{"compound": "La3Ga2NO3", "space_group": "R-3m, rhombohedral", "method": "ML-r²SCAN", "density of states at the Fermi energy [per eV per atom]": 0.122}
{"compound": "LiGe", "space_group": "P2/m", "method": "ML-PBEsol", "density of states at the Fermi energy [per eV per atom]": 0.205}